Surrogate-model predictions for known or invented materials (not first-principles results).

With ML-DFT-r2SCAN, we obtain for La9Al8Tl2Pt2Au2 (Amm2) a single-crystal elastic constant C13 of 50 GPa.
With ML-DFT-r2SCAN, we obtain for Mg4Al5In5Si4AgIr (P-62m) a single-crystal elastic constant C13 of 47 GPa.
With ML-DFT-r2SCAN, we obtain for SrHgO2 (R-3m) a single-crystal elastic constant C13 of 47 GPa.
With ML-r²SCAN+rVV10, we obtain for Ba6AgAs2 (P-31m) a single-crystal elastic constant C13 of 9 GPa.